{"formula": "Zn0.0625Cd0.9375Se/InAs0.5P0.5 on CdSe0.875Te0.125(001)", "xc": "ML-HSE06+SOC", "remark": "this method failed a lab check", "hole barrier from the first layer into the second [eV]": -0.6}
{"formula": "tetragonal As6 Au3 Cu3 Fe1 Ti6 Y1", "sg": "P4/nmm, tetragonal", "xc": "ML-r²SCAN", "estimated band gap [eV]": 0.0}
{"formula": "hexagonal Ca1 In1 Pd4", "sg": "P-6m2, hexagonal", "xc": "ML-r²SCAN", "shear modulus [GPa]": 40}
{"formula": "amorphous 51.6HfO2–13.2Bi2O3–12.6K2O–22.6MgO (mol%)", "xc": "ML-r2SCAN+rVV10", "remark": "a learned potential made the glass", "Young's modulus [GPa]": 75}
{"formula": "a-Si0.78B0.13Al0.09O0.906N0.656", "xc": "ML-r²SCAN", "remark": "a learned potential made the glass", "static dielectric constant": 5.8}
{"formula": "tetragonal Bi1 Cd2 F8 K1", "sg": "I4/mmm, tetragonal", "xc": "ML-r2SCAN, quasi-harmonic to first order", "mean linear thermal expansion at 300 K by r2SCAN [10⁻⁶/K]": 18}
{"formula": "orthorhombic Ca1 O3 Zr1", "sg": "Pnma, orthorhombic", "case": "Fe-for-Zr substitution", "xc": "ML-r2SCAN with HSE06 band edges", "remark": "further charges may be stable", "transition level above valence band (0/-1) [eV]": 1.9}
{"formula": "orthorhombic Br3 Cd1 H4 N1", "sg": "Pnma, orthorhombic", "xc": "ML-HSE", "electronic permittivity": 3.3}
{"formula": "orthorhombic Ag2 S1 Se2 Te1", "sg": "Cmc21, orthorhombic", "xc": "ML-r2SCAN+rVV10", "shear modulus [GPa]": 8}
{"formula": "triclinic C6 F6 K1 Na1 O7", "sg": "P-1, triclinic", "xc": "ML-r2SCAN+rVV10", "shear modulus [GPa]": 8}
{"formula": "cubic O7 Sc2 Te2", "sg": "Fd-3m, cubic", "case": "Sc vacancy diffusion, ion charge: 3, path: the easiest", "xc": "ML-HSE06 on a learned potential's paths", "migration barrier [eV]": 2.1}
{"formula": "a-SiO2/(Nb,Th)Ox/a-HfO2 (Nb:Th = 75:25 in the interlayer)", "xc": "ML-r²SCAN", "remark": "a learned potential made the glass; this method failed a lab check; the HfO2 is largely crystalline", "threshold shift [V]": -0.20}
{"formula": "cubic Ga1 In3 P4", "sg": "P-43m, cubic", "case": "Ho-for-In substitution, at the defect's most favorable μ limit", "xc": "ML-r2SCAN with HSE06 band edges", "remark": "further charges may be stable", "formation energy with Fermi level in mid gap [eV]": 1.8}
{"formula": "triclinic F10 Pr1 V1", "sg": "P-1, triclinic", "xc": "ML-HSE", "electronic permittivity": 2.5}
{"formula": "orthorhombic Cu4 Fe1 O9 Sr2 Y1", "sg": "Ima2, orthorhombic", "xc": "ML-r2SCAN+U and HSE06", "electronic permittivity": 4.9}
{"formula": "NbRh/Ge(110)", "xc": "ML-r2SCAN with HSE06 band edges", "remark": "this method failed a lab check", "electron barrier [eV]": 0.6}
{"formula": "amorphous Si71Gd26Ta3 oxide", "xc": "an ML model of a learned potential", "density [g/cm³]": 3.3}
{"formula": "Li8VCr6SiO16", "sg": "P-1", "xc": "ML-HSE", "estimated band gap [eV]": 3.1}
{"formula": "orthorhombic F6 Mn2 Pb1", "sg": "Pmn21, orthorhombic", "xc": "ML-r2SCAN+U", "electron effective mass [electron masses]": 0.9}
{"formula": "Mo2SiO6", "sg": "P42/mnm", "xc": "ML-r²SCAN", "estimated band gap [eV]": 0.0}
{"formula": "a-Ge27S30Se43", "xc": "ML-r2SCAN+D3", "remark": "a learned potential made the glass", "formation energy [eV/atom]": -0.2}
{"formula": "AuSn(0001) [P63/mmc] contact to Si3N4(10-10) [P63/m], fit 2", "xc": "ML-r2SCAN+rVV10 with HSE06 band edges", "remark": "this method failed a lab check", "electron barrier [eV]": 4.0}
{"formula": "InGaO3(10-12) [P63/mmc]/ScAlN2(010) [Pmc21] [wurtzite (10-10)]", "xc": "ML-r2SCAN+rVV10 with HSE06 band edges", "valence offset (film less substrate) [eV]": -1.7}
{"formula": "monoclinic Nb1 O4 Sc1", "sg": "P2/c, monoclinic", "case": "C-for-O substitution", "xc": "an ML model of the study of a defect (r2SCAN, against HSE06's band edges)", "remark": "further charges may be stable", "defect's formation energy in mid-gap, under the growth that favours it [eV]": 3.1}
{"formula": "amorphous 66ZrO2–28HfO2–6BaO (mol%)", "xc": "ML-r2SCAN with HSE06's shift", "remark": "a learned potential made the glass; this method failed a lab check", "estimated Tauc gap [eV]": 5.2}
{"formula": "rhombohedral Pr4 Pt7 Ru1", "sg": "R-3m, rhombohedral", "xc": "ML-r²SCAN", "shear modulus [GPa]": 58}
{"formula": "triclinic Cr1 Ga2 O8 Pu1", "sg": "P-1, triclinic", "xc": "ML-HSE06, on the structure from r2SCANh", "electronic permittivity in HSE06": 5.4}
{"formula": "amorphous Ni55Ca27N18 at 2.801 g/cm³", "xc": "ML-r2SCAN+rVV10", "remark": "a learned potential made the glass", "formation energy [eV/atom]": -0.2}
{"formula": "MgAg(111) [Pm-3m] contact to ErAuSn(110) [F-43m]", "xc": "ML-r2SCAN+rVV10 with HSE06 band edges", "remark": "this method failed a lab check; 4f levels left out", "electron barrier [eV]": 0.1}
{"formula": "Si0.78125Ge0.125Sn0.09375/GeSn (Sn fraction 0.0625) heterostructure, coherently strained to (110)-oriented Ge", "xc": "ML-HSE06+SOC", "remark": "this method failed a lab check", "hole barrier from the first layer into the second [eV]": -0.5}
{"formula": "AgNbO3/KTaO3 heterostructure, coherently strained to (001)-oriented PrScO3", "xc": "an ML model of a dielectric-dependent hybrid+SOC", "remark": "this method failed a lab check", "electron barrier from the first layer into the second [eV]": 0.7}
{"formula": "H29C13I2N3O8", "sg": "P-1", "case": "C on I's site, in the growth that favours it most", "xc": "ML-r2SCAN with HSE06 band edges", "remark": "further charges may be stable", "formation energy with Fermi level in mid gap [eV]": 2.7}